Q: What does ML-r²SCAN give for the (100) surface of ErPt4In [F-43m]?
A: The surface energy is 1.42 J/m².